Surrogate-model predictions

Crystal, Functional, Remark, Work of separation [J/m²]
Ibam Ba₂ZnBi₂(010) grown on C2/c ZnSiO₃(110), ML-estimated r2SCAN+rVV10, -, 0.8
Pnnm Pd₂B(010) grown on Fm3̄m YH₂(111), ML-estimated r2SCAN+rVV10, -, 2.3
Cmcm SnSe(010) grown on Fm3̄m SrS(100), ML-estimated r2SCAN+rVV10, -, 0.6
Fm-3m Pb(110) on I4/mmm NbGa3(101), ML-estimated r2SCAN+rVV10, -, 1.7
R-3m PdCoO2(0001) on Cmcm ScGe(001), ML-estimated r2SCAN+rVV10, -, 4.2
C2/m Ga2O3(100) on I4/mmm Ba3In2O6(001), ML-estimated r2SCAN+rVV10, -, 0.9
Ni(111) on top of K-terminated cubic perovskite-type KMgF₃(001), ML-estimated r2SCAN+rVV10, this method failed a lab check: a work of adhesion's change between two substrates, 0.3
F-43m TiNiSn(110) on I4/mmm Cs2HgO2(001), ML-estimated r2SCAN+rVV10, -, 0.5
I4/mmm WSi₂(001) grown on P6₃mc ZnS(101̄0), ML-estimated r2SCAN+rVV10, this method failed a lab check: work of separation, 1.2
Pm-3m ScPt(110) on Fd-3m ZrMo2(111), ML-estimated r2SCAN+rVV10, -, 3.7
Cmcm HfSi₂(010) grown on Fm3̄m SrO(100), ML-estimated r2SCAN+rVV10, this method failed a lab check: work of separation, 2.4
P63/mmc PdTe(0001) on I41/amd Sn(110), ML-estimated r2SCAN+rVV10, -, 2
Pm3̄m MgAu(100) grown on P6₃/mmc Ti(101̄0), ML-estimated r2SCAN+rVV10, -, 3.2
Fm-3m Al(111) on R-3m PtTe(0001), ML-estimated r2SCAN+rVV10, -, 0.8
Pnnm FeAs2(101) on R-3m CuAlO2(01-12), ML-estimated r2SCAN+rVV10, -, 0.9
I4₁/amd Mo₂N(001) grown on Cmcm ScSi(111), ML-estimated r2SCAN+rVV10, -, 3.1